# Surrogate-model predictions for real and hypothetical materials

BL AuCl by ML-r2SCAN+rVV10 (remark: this method failed a lab check) → interfacial work of separation 0.258 J/m2
BL NbCoTe$_{2}$ by ML-r2SCAN+rVV10 (remark: this method failed a lab check) → interfacial work of separation 0.372 J/m2
BL Bi$_{2}$Se$_{3}$ by ML-r2SCAN+rVV10 (remark: this method failed a lab check) → interfacial work of separation 0.287 J/m2
BL TiCl$_{2}$ by ML-r2SCAN+rVV10 (remark: this method failed a lab check) → interfacial work of separation 0.198 J/m2